The ML-estimated energy gap associated with AgInSi0.54Ge0.46S4 is 2.69 eV.